Estimates for ideal, clean interfaces

P4/mmm iron platinum (001) on top of I-42m V3S(110) by ML-r2SCAN+rVV10 => ideal work of separation (W_sep) 4 J/m2
Pm-3m TbMg(100) on top of Pna2_1 zinc chloride (100) by ML-r2SCAN+rVV10 (remark: this method failed a lab check: work of separation) => ideal work of separation (W_sep) 2.1 J/m2
P6_3/mmc Zr3Al3C5(0001) on top of Pm-3m trinickel silicide (100) by ML-r2SCAN+rVV10 => ideal work of separation (W_sep) 3.8 J/m2
Cmc2_1 barium magnesium fluoride (010) on top of Pca2_1 hafnium oxide (110) by ML-r2SCAN+rVV10 => ideal work of separation (W_sep) 1.2 J/m2
P4/nmm bismuth oxybromide (001) on top of Cmcm indium(I) iodide (111) by ML-r2SCAN+rVV10 => ideal work of separation (W_sep) 0.2 J/m2
I-42m Cu2ZnSiTe4(001) on top of Fm-3m lithium bromide (100) by ML-r2SCAN+rVV10 => ideal work of separation (W_sep) 0.3 J/m2
P-42_1c Pd4Se(100) on top of Immm CsS(101) by ML-r2SCAN+rVV10 (remark: this method failed a lab check: work of separation) => ideal work of separation (W_sep) 1.3 J/m2
palladium(001)–tungsten monoboride (112) (α-MoB structure) interface by ML-r2SCAN+rVV10 (remark: this method has passed no lab check, and failed one on pairs that react) => separation work 4.2 J/m2